Machine-learning estimates, not calculations

Crystal  Theory  Remark  Work of separation W_sep [J m⁻²]
rhombohedral LiPb (011̄2)/cubic Co₂MnSi (111) interface  ML-estimated r2SCAN+rVV10  -  2.3
MAX-phase V₂GaC (0001)/hexagonal Si₃N₄ (101̄0) interface  ML-estimated r2SCAN+rVV10  this method failed a lab check: work of separation  4.1